Properties predicted by machine learning for materials that may not exist.

W–Al–B glass (59 at.% W, 24 at.% Al and 17 at.% B) by ML-r²SCAN (remark: a learned potential made the glass) -> formation energy per atom 0.14 eV/atom
amorphous La54Mo24Si22 oxide by ML-r2SCAN+rVV10 (remark: a learned potential made the glass) -> formation energy per atom -3.26 eV/atom
amorphous indium silicon oxynitride (In0.55Si0.45O1.599N0.084) by ML-r2SCAN+rVV10 (remark: a learned potential made the glass) -> formation energy per atom -2.26 eV/atom
amorphous B–N (62 at.% B and 38 at.% N, density 2.865 g/cm³) by ML-r2SCAN+rVV10 (remark: a learned potential made the glass) -> formation energy per atom -0.59 eV/atom
Ca–Zr–B glass (74 at.% Ca, 20 at.% Zr and 6 at.% B) by ML-r²SCAN (remark: a learned potential made the glass) -> formation energy per atom 0.12 eV/atom
amorphous Sn0.43Ga0.31Al0.18Zn0.08Ox by ML-r2SCAN+rVV10 (remark: a learned potential made the glass) -> formation energy per atom -2.05 eV/atom
amorphous As–Sb–Te (19 at.% As, 13 at.% Sb and 68 at.% Te) by ML-r2SCAN+rVV10 (remark: a learned potential made the glass) -> formation energy per atom 0.08 eV/atom
amorphous Ga-In-O (cation ratio Ga:In = 54:46) by ML-r2SCAN+rVV10 (remark: a learned potential made the glass) -> formation energy per atom -1.90 eV/atom